Surrogate-model predictions

When cubic DyH2(111) covered by cubic V3Sn(111) is calculated with ML-predicted r²SCAN+rVV10, the interface separation energy is 2.45 J m-2.

When delafossite CuCrO2(1-102) covered by tetragonal MnIr(110) is calculated with ML-predicted r²SCAN+rVV10 (remark: this method failed a lab check: work of separation), the interface separation energy is 2 J m-2.

When Pbcn W2C(010) on I4/mmm NbPd3(001) is calculated with ML-predicted r²SCAN+rVV10, the interface separation energy is 4.93 J m-2.

We ran ML-predicted r²SCAN+rVV10 on Cmcm Hf3AlN(010) on Pnma ZrGe(110) and found that its interface separation energy is 3.07 J m-2.

When β′-NbRu(101) covered by pyrite-type PdAs2(100) is calculated with ML-predicted r²SCAN+rVV10, the interface separation energy is 3.2 J m-2.

When half-Heusler ThNiSn(110) covered by tetragonal Nb4N5(001) is calculated with ML-predicted r²SCAN+rVV10 (remark: this method failed a lab check: work of separation), the interface separation energy is 2.1 J m-2.

We ran ML-predicted r²SCAN+rVV10 on fcc Ag(110) covered by orthorhombic Ru4Si3(001) and found that its interface separation energy is 2.8 J m-2.

When cubic MnS(100) covered by cubic BeSe(100) is calculated with ML-predicted r²SCAN+rVV10, the interface separation energy is 1.02 J m-2.

When α-Ti2Se(010) covered by orthorhombic Mo2C(101) is calculated with ML-predicted r²SCAN+rVV10, the interface separation energy is 3.78 J m-2.

When cubic NiAl(110) covered by NiAs-type RhTe(10-10) is calculated with ML-predicted r²SCAN+rVV10, the interface separation energy is 1.95 J m-2.

We ran ML-predicted r²SCAN+rVV10 on R-3m HgIn(01-12) on Immm K2PtS2(001) (remark: this method failed a lab check: work of separation) and found that its interface separation energy is 0.42 J m-2.

When tetragonal AgYTe2(001) covered by B27-TiB(001) is calculated with ML-predicted r²SCAN+rVV10 (remark: this method failed a lab check: work of separation), the interface separation energy is 1.75 J m-2.

We ran ML-predicted r²SCAN+rVV10 on F-43m ScNiBi(110) on R-3m RbSmO2(10-14) and found that its interface separation energy is 0.98 J m-2.

We ran ML-predicted r²SCAN+rVV10 on trigonal BaZnO2(10-10) covered by cubic Tl2PtCl6(111) and found that its interface separation energy is 0.57 J m-2.

When Sr(111) on top of B2O3(01−11) is calculated with ML-predicted r²SCAN+rVV10 (remark: this method failed a lab check: a work of adhesion's change between two substrates), the work of interfacial separation per unit area is 0.54 J m-2.

When tetragonal Cu2ZnGeS4(001) covered by monoclinic CoGe(110) is calculated with ML-predicted r²SCAN+rVV10 (remark: this method failed a lab check: work of separation), the interface separation energy is 1.06 J m-2.